ML-r²SCAN+rVV10 with HSE06 band edges predicts that Cmcm La3TaO7(110) on a R3m GeTe(11-20) substrate has a valence offset (film less substrate) of -2.61 eV.
ML-r²SCAN+rVV10 with HSE06 band edges predicts that Fm-3m LiH(100) on a Pnma Sr2Ge(001) substrate has a valence offset (film less substrate) of -2.62 eV.
ML-r²SCAN+rVV10 with HSE06 band edges gives P-3m1 Ba3MgNb2O9(0001) on Pnma Cs2S(100) a valence offset (film less substrate) of -1.44 eV.
ML-r²SCAN+rVV10 with HSE06 band edges gives Fm-3m CdF2(111) on a P63/mmc WS2(0001) substrate a valence offset (film less substrate) of -3.91 eV.
ML-r²SCAN+rVV10 with HSE06 band edges predicts that R-3m LaCuO2(01-12) on a P63/mmc MoSe2(0001) substrate has a valence offset (film less substrate) of -0.27 eV.
ML-r²SCAN+rVV10 with HSE06 band edges gives P4/nmm ThOSe(001) on an I-42d SiO2(101) substrate a valence offset (film less substrate) of 3.29 eV.
ML-r²SCAN+rVV10 with HSE06 band edges gives R3c BiAlO3(11-20) on Pm-3m SrZrO3(100) a valence offset (film less substrate) of -0.17 eV.
ML-r²SCAN+rVV10 with HSE06 band edges predicts that P-4m2 Ga2AsP(100) [zincblende (110)] on a R-3m KLuS2(0001) substrate has a valence offset (film less substrate) of -0.97 eV.
ML-r²SCAN+rVV10 with HSE06 band edges predicts that Fm-3m LiF(100) on a F-43m GaP(110) substrate has a valence offset (film less substrate) of -5.03 eV.
ML-r²SCAN+rVV10 with HSE06 band edges gives F-43m SiC(110) on an Ia-3 In2O3(100) substrate a valence offset (film less substrate) of 1.59 eV.
ML-r²SCAN+rVV10 with HSE06 band edges predicts that R-3m YOF(0001) on a P63/mmc MoTe2(0001) substrate has a valence offset (film less substrate) of -2.39 eV.
ML-r²SCAN+rVV10 with HSE06 band edges predicts that Pnma CaTiO3(100) on a P21/m HfSe3(101) substrate has a valence offset (film less substrate) of -3.04 eV.
ML-r²SCAN+rVV10 with HSE06 band edges gives P42/mnm ZnF2(100) on a P4mm BaTiO3(210) substrate a valence offset (film less substrate) of -2.55 eV.
ML-r²SCAN+rVV10 with HSE06 band edges gives Immm CsS(101) on a P-3m1 ZrS2(0001) substrate a valence offset (film less substrate) of 0.98 eV.
ML-r²SCAN+rVV10 with HSE06 band edges predicts that Fd-3m ZnGa2O4(100) on Pnma Sr3SiO(100) has a valence offset (film less substrate) of -3.98 eV.
ML-r²SCAN+rVV10 with HSE06 band edges gives Pnma GeS(100) on F-43m BeTe(110) a valence offset (film less substrate) of 0.43 eV.
ML-r²SCAN+rVV10 with HSE06 band edges gives P4/nmm ThOS(001) on a P21/m HfSe3(001) substrate a valence offset (film less substrate) of -0.84 eV.
ML-r²SCAN+rVV10 with HSE06 band edges gives P63/mmc InGaO3(0001) on a Fm-3m PbS(100) substrate a valence offset (film less substrate) of -3.36 eV.
ML-r²SCAN+rVV10 with HSE06 band edges gives F-43m ZnSe(110) on a P-4m2 Si3Ge(110) [diamond structure (100)] substrate, lattice match 3 a valence offset (film less substrate) of -1.09 eV.
ML-r²SCAN+rVV10 with HSE06 band edges predicts that Fd-3m MgSc2S4(100) on a Pnma Ca2GeO4(010) substrate has a valence offset (film less substrate) of 1.65 eV.
ML-r²SCAN+rVV10 with HSE06 band edges predicts that P-3m1 Mg3Sb2(0001) on P63mc CdSe(11-20) has a valence offset (film less substrate) of 1.39 eV.
ML-r²SCAN+rVV10 with HSE06 band edges gives Cmcm NaAlF4(010) on a F-43m AlP(110) substrate a valence offset (film less substrate) of -4.27 eV.
ML-r²SCAN+rVV10 with HSE06 band edges gives Pnma GdAlO3(100) on a F-43m GaP(100) substrate, lattice match 2 (remark: 4f levels left out) a valence offset (film less substrate) of -3.40 eV.
ML-r²SCAN+rVV10 with HSE06 band edges predicts that I4mm BaSrTi2O6(110) [perovskite (100)] on Pbam PbZrO3(001) has a valence offset (film less substrate) of -0.52 eV.